Approximate values from a learned model for materials that may not exist (not calculations):

At the ML-r2SCAN+rVV10 shifted to the HSE06 gap level, tetragonal Cd2Na3Cl7 [I4/mmm, tetragonal] shows a double refraction at long wavelengths of 0.0052.